Machine-learning estimates, not calculations

* sinoite (disilicon dinitride oxide), pair made of a hafnium substitutional on silicon and interstitial cobalt: ML-DFT-HSE06 (remark: shallow levels aren't counted) (-3/-1) level's depth below the conduction band minimum 0.09 eV
* orthorhombic hafnium oxide (Pca2_1, no. 29), vacancy-assisted diffusion of substitutional tellurium on oxygen sites, polar orthorhombic, -2 charge state: surrogate DFT-r2SCAN migration barrier 3.41 eV
* monoclinic zirconia (P2_1/c, no. 14), interstitial iron (Fe_i) diffusion, monoclinic, +2 charge state: estimated DFT-r2SCAN migration barrier 3.1 eV
* wurtzite zinc oxide, pair made of a chlorine substitutional on oxygen and a germanium substitutional on zinc: ML-estimated DFT-HSE06 binding energy Eb (positive if bound) for Fermi energy at the valence band edge -1.36 eV
* cubic boron nitride, pair made of a sodium substitutional on boron and a titanium substitutional on boron: estimated DFT-HSE06 (remark: shallow levels aren't counted) (-2/-1) level's depth below the conduction band minimum 0.53 eV
* zinc-blende gallium phosphide, pair made of a beryllium substitutional on gallium and a sulfur substitutional on phosphorus: ML-predicted DFT-HSE06 binding energy Eb (positive if bound) for Be_Ga′ + S_P^• -> (Be_Ga-S_P)^× 0.63 eV
* 4H-silicon carbide, pair made of antisite silicon on the carbon sublattice and a tin substitutional on silicon: surrogate DFT-HSE06 binding energy Eb (positive if bound) for Fermi energy at the valence band edge 0.14 eV
* bixbyite indium oxide (Ia-3, no. 206), pair made of a silver substitutional on indium and a niobium substitutional on indium: ML-estimated DFT-HSE06 (remark: shallow levels aren't counted) (0/+1) level relative to the valence band maximum 0.79 eV
* β-Ga2O3 (C2/m), Fe on Ga's site next to Ti on Ga's site: estimated DFT-HSE06 binding energy Eb (positive if bound) for neutral defects 0.29 eV
* zinc-blende gallium arsenide, pair made of an aluminum substitutional on gallium and a lithium substitutional on gallium: ML-estimated DFT-HSE06 binding energy Eb (positive if bound) for Fermi energy at the valence band edge 0.02 eV
* trigonal germanium dioxide (P3_121, no. 152), interstitial vanadium diffusion, α-quartz, +3 charge state: ML-DFT-r2SCAN migration barrier 1.12 eV
* zinc-blende ZnSe (F-43m), Si on Zn's site next to a vacancy of Se: ML-DFT-HSE06 binding energy Eb (positive if bound) for Fermi energy at the valence band edge -1.58 eV
* sapphire (alumina), pair made of a hafnium substitutional on aluminum and a niobium substitutional on aluminum: ML-DFT-HSE06 (remark: shallow levels aren't counted) (-3/-2) level relative to the valence band maximum 7.99 eV
* InGaZnO4 (P2/m), Mg on In's site next to Sr on Ga's site, an ordered alloy: estimated DFT-HSE06 (remark: shallow levels aren't counted) (-1/0) level relative to the valence band maximum 0.83 eV
* cubic carbon (Fd-3m, no. 227), pair made of a beryllium substitutional and an indium substitutional: ML-estimated DFT-HSE06 binding energy Eb (positive if bound) for neutral defects 6.07 eV
* zinc-blende ZnS (F-43m, no. 216), pair made of a scandium substitutional on zinc and interstitial sodium: surrogate DFT-HSE06 binding energy Eb (positive if bound) for Sc_Zn′ + Na_i^• -> (Sc_Zn-Na_i)^× 0.78 eV
* quartz (silica) (P3_221, no. 154), pair made of a selenium substitutional on oxygen and a vacant silicon site: ML-DFT-HSE06 (remark: shallow levels aren't counted) (-2/-1) level relative to the valence band maximum 5.36 eV
* CaF2 (Fm-3m), Ga on Ca's site next to Sb on Ca's site: estimated DFT-HSE06 (remark: shallow levels aren't counted) (0/+2) level relative to the valence band maximum 5.99 eV
* rock-salt magnesium oxide, pair made of a carbon substitutional on magnesium and a zirconium substitutional on magnesium: estimated DFT-HSE06 (remark: shallow levels aren't counted) (0/+1) level relative to the valence band maximum 4.67 eV
* TiO2 (P42/mnm), Fe migration by the vacancy mechanism, rutile, on Ti's site, paired with a vacancy of Ti, charge 0: ML-estimated DFT-r2SCAN migration barrier 1.91 eV
* diamond-cubic Ge (Fd-3m), B on Ge's site next to O on Ge's site: ML-DFT-HSE06 binding energy Eb (positive if bound) for B_Ge′ + O_Ge^•• -> (B_Ge-O_Ge)^• 0.59 eV
* beta-Si3N4 (P63/m), In on Si's site next to Si on N's site: estimated DFT-HSE06 binding energy Eb (positive if bound) for In_Si^× + Si_N^•• -> (In_Si-Si_N)^•• 3.8 eV
* cubic scandium oxide (Ia-3, no. 206), interstitial cobalt (Co_i) diffusion, bixbyite, +2 charge state: estimated DFT-r2SCAN migration barrier 1.53 eV
* wurtzite gallium nitride (P6_3mc, no. 186), pair made of a carbon substitutional on gallium and interstitial lithium: surrogate DFT-HSE06 binding energy Eb (positive if bound) for Fermi energy at the conduction band edge 0.95 eV
* cubic boron arsenide (F-43m, no. 216), vacancy-assisted diffusion of substitutional titanium on boron sites, zinc-blende, -2 charge state: estimated DFT-r2SCAN migration barrier 3.78 eV
* ZB indium phosphide, pair made of a silicon substitutional on indium and interstitial carbon: estimated DFT-HSE06 (remark: shallow levels aren't counted) (0/+1) level relative to the valence band maximum 0.88 eV
* wurtzite aluminum nitride (P6_3mc, no. 186), pair made of an iron substitutional on aluminum and interstitial hydrogen: surrogate DFT-HSE06 binding energy Eb (positive if bound) for Fe_Al′ + H_i′ -> (Fe_Al-H_i)′′ -0.21 eV
* cassiterite (tin dioxide), pair made of a gallium substitutional on tin and interstitial cobalt: ML-DFT-HSE06 (remark: shallow levels aren't counted) (0/+1) level relative to the valence band maximum 2.65 eV
* InGaAs2 (P-4m2), Si migration by the interstitial mechanism, ordered zinc-blende, charge 0: ML-estimated DFT-HSE06 migration barrier 0.68 eV
* silicon-I, pair made of an aluminum substitutional and a palladium substitutional: surrogate DFT-HSE06 (remark: shallow levels aren't counted) (-1/0) level's depth below the conduction band minimum 0.45 eV
* cubic cuprous oxide (Pn-3m, no. 224), pair made of a nitrogen substitutional on oxygen and a vacant oxygen site: ML-DFT-HSE06 binding energy Eb (positive if bound) for Fermi energy at the valence band edge 0.24 eV